Rough figures, taken from calculations and perturbed at random

approximate HSE06 predicts that the Sr_Hf–Ca_Hf center in baddeleyite-type HfO2 (remark: the host may rearrange around Ca_Hf–Sr_Hf(-1); the host may rearrange around Ca_Hf(0)) has a binding energy of the complex (positive if bound) for (Ca_Hf–Sr_Hf)[1-] from Ca_Hf[0] + Sr_Hf[1-] of 1.55 eV.